A fitted model's guesses for possibly hypothetical materials

CoNi$_3$Sc$_2$ in Cmcm was studied in ML-r2SCAN, where its net magnetic moment μ equals 0.119 μB per atom. RhNi8Zn3Co3 in P4/mmm was studied in ML-r2SCAN, where its net magnetic moment μ equals 0.696 μB per atom. LiBe2Ag3Ge2O8 in I4/mmm was studied in ML-r2SCAN, where its net magnetic moment μ equals 0.000 μB per atom. Within ML-r2SCAN+U, O$_8$Te$_3$Y in R-3m is found to have a net magnetic moment μ of 0.012 μB per atom. Within ML-r2SCAN, Sc5Sr4Ti in P4/mmm is found to have a net magnetic moment μ of 0.002 μB per atom. CdLi$_4$S$_3$ in Cc was studied in ML-HSEsol, where its net magnetic moment μ equals 0.000 μB per atom. CsI$_7$Sb$_2$ in Fmm2 was studied in ML-r2SCAN+rVV10, where its net magnetic moment μ equals 0.000 μB per atom. Within ML-r2SCAN, BaF$_{11}$FeMn$_3$ in Pca2$_1$ is found to have a net magnetic moment μ of 0.069 μB per atom.